ML-r2SCAN+rVV10 predicts that glassy Nb2O5–P2O5–Ta2O5 (50 mol% Nb2O5, 41 mol% P2O5, 9 mol% Ta2O5) (remark: a learned potential made the glass) has a mass density (ρ) of 3.8 g/cm3.
ML-r2SCAN+rVV10 predicts that ordered NaI0.8Cl0.2 (I4/mmm) has an estimated VBM–CBM gap of 4.4 eV.